Panel (b): Be0.49Hg0.51Se, room-temperature ML-estimated band gap 1.53 eV.
The ML-estimated bandgap of MoCo2SO7 is 2.6 eV.
Tb0.1Bi0.9PO4 sample notes — ML-estimated forbidden gap should be 2.92 eV.
Typical ML-estimated linear thermal expansion coefficient of Mg2.97Y0.03Sb2: 20.2 10⁻⁶/K